tetragonal Ti2TaFe (P4/mmm, No. 123) by ML-r²SCAN -> hyperbolic window width 0.000 eV
monoclinic SrLa6Zn14Cu2Ag8 (C2, No. 5) by ML-r²SCAN -> hyperbolic window width 0.000 eV
monoclinic ZrTa6C3Te6 (C2/m, No. 12) by ML-r²SCAN -> hyperbolic window width 0.000 eV
tetragonal Y3Mg4Au (P4/mmm, No. 123) by ML-r²SCAN -> hyperbolic window width 0.000 eV
tetragonal Ca3Sc3Sn (P-42m, No. 111) by ML-r²SCAN -> hyperbolic window width 0.000 eV
hexagonal Pd3Mn3Co2 (P-62m, No. 189) by ML-r²SCAN -> hyperbolic window width 0.000 eV
Mn7CrCu2Ru10 (P3m1) by ML-r²SCAN -> hyperbolic window width 0.000 eV
monoclinic InZn2Ge2 (C2/m, No. 12) by ML-r²SCAN -> hyperbolic window width 0.000 eV
monoclinic Ti3Ga18CuGe11 (Cm, No. 8) by ML-r²SCAN -> hyperbolic window width 0.000 eV
monoclinic MgAuRh2N (C2, No. 5) by ML-r²SCAN -> hyperbolic window width 0.000 eV
orthorhombic CaRhCu (Imma, No. 74) by ML-r²SCAN -> hyperbolic window width 0.000 eV
tetragonal LaY2Pt2 (P4/mbm, No. 127) by ML-r²SCAN -> hyperbolic window width 0.000 eV
rhombohedral Ba2MoS (R3m, No. 160) by ML-r²SCAN+rVV10 -> hyperbolic window width 0.001 eV
orthorhombic Hf3Mg4ScSi2Au14 (Cmmm, No. 65) by ML-r²SCAN -> hyperbolic window width 0.000 eV
orthorhombic Co3Si4B2Rh3 (Cmmm, No. 65) by ML-r²SCAN -> hyperbolic window width 0.000 eV
Ba2TmNi4P10Pd2 (I4/mmm) by ML-r²SCAN -> hyperbolic window width 0.000 eV
tetragonal Sn2RhAu (P4/mmm, No. 123) by ML-r²SCAN -> hyperbolic window width 0.000 eV
hexagonal Zr4NiGe2O (P-6, No. 174) by ML-r²SCAN -> hyperbolic window width 0.000 eV
Ta5W4Cr (P4/mmm) by ML-r²SCAN -> hyperbolic window width 0.000 eV
orthorhombic Sm2MgRh2 (Immm, No. 71) by ML-r²SCAN -> hyperbolic window width 0.000 eV
triclinic Sr3Ag14MoPt3 (P1, No. 1) by ML-r²SCAN -> hyperbolic window width 0.000 eV
rhombohedral Ca6Ag4Sn5Au3 (R3, No. 146) by ML-r²SCAN -> hyperbolic window width 0.000 eV
Nb14WPd (Cmmm) by ML-r²SCAN -> hyperbolic window width 0.000 eV
tetragonal RaAc5Sb2Te4 (P4/mmm, No. 123) by ML-r²SCAN+rVV10 -> hyperbolic window width 0.000 eV